Estimated by a model fitted to DFT

compound; method; remark; work of separation [J/m²]
orthorhombic Ni3B(001)/orthorhombic AlGaN2(010) [wurtzite (10-10)] junction; ML-predicted r²SCAN+rVV10; this method failed a lab check: work of separation; 3.65
cubic Si(100)/cubic KTaO3(110) junction; ML-predicted r²SCAN+rVV10; -; 1.71
cubic NiAl(111)/tetragonal TiAl(001) junction; ML-predicted r²SCAN+rVV10; -; 4.4
hexagonal HfB2(0001)/hexagonal Ti3SiC2(0001) junction; ML-predicted r²SCAN+rVV10; -; 8.36
Li(110) on top of sinoite-type Si2N2O(010); ML-predicted r²SCAN+rVV10; this method failed its lab check; 2.52
tetragonal Gd2BiO2(001)/rhombohedral Ba2NF(10-14) junction; ML-predicted r²SCAN+rVV10; this method failed a lab check: work of separation; 1.8
hexagonal TaB2(0001)/cubic Cs2GeF6(111) junction; ML-predicted r²SCAN+rVV10; this method failed a lab check: work of separation; 0.32
Pm-3m NbO(110) on Fm-3m Pd(111); ML-predicted r²SCAN+rVV10; -; 2.9
cubic LaZn(100)/cubic Al(100) junction; ML-predicted r²SCAN+rVV10; -; 2.42
cubic Ag(110)/trigonal SiO2(10-10) junction; ML-predicted r²SCAN+rVV10; this method failed a lab check: work of separation; 1.43
Pm-3m TmMg(100) on Pnma Rb2ZnCl4(001); ML-predicted r²SCAN+rVV10; this method failed a lab check: work of separation; 0.58
Pm-3n Nb3Sn(100) on Pm-3m ZrIr3(100); ML-predicted r²SCAN+rVV10; -; 5.31